Rough figures, taken from calculations and perturbed at random.

In approximate r²SCAN, the (2+/0) defect level above the top of the valence band associated with substitutional zinc on the gallium site neighboring an antimony vacancy (Zn$_{\mathrm{Ga}}$–V$_{\mathrm{Sb}}$) in zinc-blende GaSb (F-43m) is about -0.28 eV.
This section concerns substitutional iron on the gallium site neighboring substitutional germanium on the gallium site (Fe$_{\mathrm{Ga}}$–Ge$_{\mathrm{Ga}}$) in hexagonal GaN, whose (+/0) defect level above the top of the valence band in approximate r²SCAN is about 1.8 eV.
The approximate PBE0 (0/-) defect level above the top of the valence band for Mg on Si's site next to interstitial Li in α-quartz SiO2 (P3221) is 2.34 eV.
The (4+/2+) defect level above the top of the valence band for substitutional nitrogen on the oxygen site (N$_{\mathrm{O}}$) in monoclinic ZrO$_2$, according to approximate r²SCAN, is about 0.78 eV.
Evaluating the (2+/0) defect level above the top of the valence band for substitutional calcium on the zirconium site neighboring an oxygen vacancy (Ca$_{\mathrm{Zr}}$–V$_{\mathrm{O}}$) in baddeleyite (ZrO$_2$) (remark: the host may rearrange around Ca_Zr–v_O(+2); a lower state of Ca_Zr–v_O(+2) may be missing) with approximate HSE gives 1.22 eV.
The approximate r²SCAN prediction for the (5+/3+) defect level above the top of the valence band of C on O's site next to N on O's site in HfO2 (Pca21) (remark: C_O–N_O(+5) may not be converged) is about 1.19 eV.
The approximate r²SCAN number for the (0/2-) defect level above the top of the valence band of hydrogen at an interstitial site neighboring hydrogen at an interstitial site (H$_{\mathrm{i}}$–H$_{\mathrm{i}}$) in rhombohedral perovskite AlLaO$_3$ (remark: at or just beyond a band edge in HSE06) is 4.07 eV.
In the approximate HSE description of a substitutional germanium atom neighboring chlorine at an interstitial site (Ge$_{\mathrm{Si}}$–Cl$_{\mathrm{i}}$) in c-Si, the (+/0) defect level above the top of the valence band is 1.34 eV.
Q: What is the approximate r²SCAN (0/-) defect level above the top of the valence band for substitutional arsenic on the nitrogen site neighboring substitutional carbon on the nitrogen site (As$_{\mathrm{N}}$–C$_{\mathrm{N}}$) in wurtzite GaN? A: about 0.88 eV.
The approximate HSE prediction for the (0/-) defect level above the top of the valence band of substitutional aluminum on the silicon site neighboring substitutional tin on the silicon site (Al$_{\mathrm{Si}}$–Sn$_{\mathrm{Si}}$) in low quartz (SiO$_2$) is 1.7 eV.
Note on B on Al's site next to Zr on Al's site in wurtzite AlN (P63mc): (2+/+) defect level above the top of the valence band with approximate HSE is about 0.08 eV.
With exchange and correlation described by approximate HSE, the (+/0) defect level above the top of the valence band for substitutional aluminum on the hafnium site neighboring substitutional titanium on the hafnium site (Al$_{\mathrm{Hf}}$–Ti$_{\mathrm{Hf}}$) in monoclinic HfO$_2$ (remark: the host may rearrange around Al_Hf–Ti_Hf(+1)) is 0.30 eV.
The approximate r²SCAN data give the (-/4-) defect level above the top of the valence band for substitutional hafnium on the silicon site neighboring a silicon vacancy (Hf$_{\mathrm{Si}}$–V$_{\mathrm{Si}}$) in alpha-quartz SiO$_2$ (P3$_2$21) (remark: the host may rearrange around Hf_Si–v_Si(-1); Hf_Si–v_Si(-4) can rearrange into a lower defect; Hf_Si–v_Si(-4) has rearranged away from the named sites; Hf_Si–v_Si(-4) may not be converged; Hf_Si–v_Si can rearrange into a lower defect) as 4.91 eV.
The (2+/0) defect level above the top of the valence band for substitutional calcium on the gallium site neighboring the gallium self-interstitial (Ca$_{\mathrm{Ga}}$–Ga$_{\mathrm{i}}$) in monoclinic Ga$_2$O$_3$, according to approximate r²SCAN, is 3.04 eV.
Question: For substitutional arsenic on the silicon site neighboring a silicon vacancy (As$_{\mathrm{Si}}$–V$_{\mathrm{Si}}$) in 4H-SiC (P6$_3$mc) (remark: As_Si–v_Si(+1) can rearrange into a lower defect; As_Si–v_Si(0) can rearrange into a lower defect; As_Si–v_Si can rearrange into a lower defect), what is the (+/0) defect level above the top of the valence band in approximate r²SCAN? Answer: 0.28 eV.
This section concerns substitutional magnesium on the silicon site neighboring substitutional oxygen on the nitrogen site (Mg$_{\mathrm{Si}}$–O$_{\mathrm{N}}$) in beta-Si$_3$N$_4$ (P6$_3$/m) (remark: the host may rearrange around Mg_Si–O_N(-3)), whose (-/3-) defect level above the top of the valence band in approximate PBE0 is about 6.0 eV.
Note on substitutional fluorine on the oxygen site neighboring an aluminum vacancy (F$_{\mathrm{O}}$–V$_{\mathrm{Al}}$) in α-Al$_2$O$_3$ (R-3c): (-/2-) defect level above the top of the valence band with approximate r²SCAN is 0.53 eV.
